# Approximate values from a learned model for known or invented materials

AlErNi2 (space group P63/mmc) | ML-r²SCAN | plasma frequency 4.92 eV
AsCa5 (space group C2/m) | ML-r²SCAN | plasma frequency 2.33 eV
GaPd9Si2 (space group C2/m) | ML-r²SCAN | plasma frequency 4.01 eV
La3NiAu8Al2 (space group P21) | ML-r²SCAN | plasma frequency 3.04 eV
GaPt2SnSr (space group P21/c) | ML-r²SCAN | plasma frequency 4.19 eV
TbNi2P2 (space group I4/mmm) | ML-r²SCAN | plasma frequency 4.33 eV
Pd4Ti3Zn4 (space group C2/m) | ML-r²SCAN | plasma frequency 2.67 eV
Ba2GeSc3 (space group Pmm2) | ML-r²SCAN | plasma frequency 1.61 eV
O2TaTe (space group P-1) | ML-r2SCAN+U | plasma frequency 5.27 eV
Mg2Sb4ScZr2 (space group Amm2) | ML-r²SCAN | plasma frequency 2.58 eV
CRu2Zr8 (space group C2/m) | ML-r²SCAN | plasma frequency 2.53 eV
Au4FeMg2 (space group R-3m) | ML-r²SCAN | plasma frequency 4.78 eV